Neural-network predictions for known or invented materials (not simulated directly):

| formula | symmetry | theory | speed of longitudinal sound waves [km s⁻¹] |
|---|---|---|---|
| SnAl2MgN4 | #7 | ML-r2SCAN+rVV10 | 8.12 |